According to ML-r²SCAN+rVV10, Rb2Ag2ZrTe2S2 in C2 has a hole effective mass mp* of 0.8 m₀.

According to ML-r2SCAN meta-GGA, Ba1 F6 Si1 in Fm-3m has a hole effective mass mp* of 9 m₀.

At the ML-r²SCAN+rVV10 level, Br2 Ce1 I4 Tl2 in C2/m shows a hole effective mass mp* of 1.2 m₀.

According to ML-r2SCAN meta-GGA, F3 K1 Sr1 in Pnma has a hole effective mass mp* of 13 m₀.

At the ML-r²SCAN+U+rVV10 level, Cl9 Pt2 Rb3 in Cmc21 shows a hole effective mass mp* of 5 m₀.

At the ML-r2SCAN meta-GGA level, YNbRh2Bi2 in Pmn21 shows a hole effective mass mp* of 0.7 m₀.

At the ML-r2SCAN meta-GGA level, Cs1 O8 S2 Tl1 in P-3 shows a hole effective mass mp* of 5 m₀.

At the ML-r2SCAN meta-GGA level, Ag2 Ba2 Ge1 Li2 S8 Si1 in Pmn21 shows a hole effective mass mp* of 1.2 m₀.

According to ML-r²SCAN+rVV10, Br4 Li1 Sc1 in P63/mcm has a hole effective mass mp* of 1.4 m₀.

According to ML-r²SCAN+rVV10, H1 Nb1 S1 Te1 in R3m has a hole effective mass mp* of 0.8 m₀.

At the ML-r²SCAN+rVV10 level, Cl8 Tc3 in P-3m1 shows a hole effective mass mp* of 15 m₀.

At the ML-r²SCAN+rVV10, without spin-orbit coupling, averaged at 300 K, over all directions level, Ce1 Cl6 Mn1 in Pca21 shows an average hole effective mass of 6 m₀.

At the ML-r2SCAN meta-GGA level, Li12 Na3 O16 Rb1 Si4 in I4/m shows a hole effective mass mp* of 5 m₀.

At the ML-r²SCAN+rVV10 level, C12H9F6O4P in P21 shows a hole effective mass mp* of 11 m₀.

According to ML-r2SCAN meta-GGA, As1 Mg1 P1 Si1 in Cc has a hole effective mass mp* of 0.5 m₀.

According to ML-r2SCAN meta-GGA, Ba2LaFe11O20 in Cm has a hole effective mass mp* of 2.8 m₀.